## TiCdYS$_{4}$ (space group Imma, no. 74)
ML-r²SCAN results
hole effective mass along the c axis: 6 m_e